Neural-network predictions for known or invented materials:

When PbFCl-type NdOCl(001) with a rhombohedral Ti5Al2C3(0001) overlayer is calculated with ML-r²SCAN+rVV10 with HSE06 band edges (remark: this method failed a lab check; 4f levels left out), the p-SBH is 4.68 eV.